ML-DFT-r2SCAN predicts that Zr4GeAs (space group #124) has a compression modulus of 132 GPa.